Neither calculated nor measured, every value below is a machine-learned model's estimate of what the named method would find. Some random noise has been added.

For Ni5Ga3 (relaxed from COD 1523251) on Si(001) with Bi on a host lattice site at the interface (remark: an idealized interface), the surrogate r2SCAN meta-GGA segregation energy (negative when the best interface site is more stable than a site inside the semiconductor) is about -0.86 eV.
Surrogate r2SCAN meta-GGA predicts the work of separation after relaxation for Ru(0001)/tetragonal zirconia-structured HfO2(001) with an amount of C equivalent to 0.17 ML between film and substrate (remark: not checked against measurements) to be about 0.9 J m-2.
Here the binding energy (positive if they attract) (between neutral defects) for a tungsten interstitial defect neighboring calcium substituting for silicon in zinc-blende Si0.5Ge0.5 (an ordered alloy) is given by surrogate HSE06 hybrid DFT as 1.8 eV.
Applied to Al on the Si sublattice at the plane of contact between TiPt3 (relaxed from COD 1539263) and Si(111) (remark: an idealized interface), surrogate r2SCAN meta-GGA gives the segregation energy (best interface site versus semiconductor bulk, negative values favour pile-up) as -1.7 eV.
Based on surrogate HSE06 hybrid DFT, the binding energy (positive if they attract) (between neutral defects) for vanadium on the Ga site adjacent to Y on the Ga site in zinc blende GaP is estimated at about 0.7 eV.
Going by surrogate r2SCAN meta-GGA, the interfacial work of separation (both surfaces relaxed, impurity retained by the one that binds it more strongly) for a layer of Nb(110) on a substrate of GaN(10-10) with Cl at an areal density of 2.3 nm^-2 sandwiched between them (remark: not checked against measurements) should be 1.1 J m-2.
